Predictions of a model fitted to DFT for materials that may not exist.

With ML-r2SCAN, we obtain for hafnium titanate [P1̄, #2] an αV/3 at 300 K of 6 ppm/°C.
Calculations on selenium trioxide [Aea2, #41] with ML-r²SCAN, quasi-harmonic to first order yield a mean linear thermal expansion coefficient at 300 K from r2SCAN of 26 ppm/°C.
With ML-r²SCAN+rVV10, quasi-harmonic to first order, we obtain for Li2ZnCl4 [Fd-3m] a mean linear thermal expansion coefficient at 300 K from r2SCAN of 29 ppm/°C.
With ML-r²SCAN, quasi-harmonic to first order, we obtain for ThMgAu₂AlSn [Amm2, #38] a mean linear thermal expansion coefficient at 300 K from r2SCAN of 12 ppm/°C.
With ML-r2SCAN, we obtain for Cr₂BeC [P6₃/mmc, #194] an αV/3 at 300 K of 8 ppm/°C.
With ML-r²SCAN, quasi-harmonic to first order, we obtain for MgPd₂ [Pnma, #62] a mean linear thermal expansion coefficient at 300 K from r2SCAN of 14 ppm/°C.
Calculations on La₂Th₆Nb₃C₁₀ [C2/m, #12] with ML-r²SCAN, quasi-harmonic to first order yield a mean linear thermal expansion coefficient at 300 K from r2SCAN of 6 ppm/°C.
With ML-r2SCAN, we obtain for CaNi₄O₈ [P6₃/mmc, #194] an αV/3 at 300 K of 6 ppm/°C.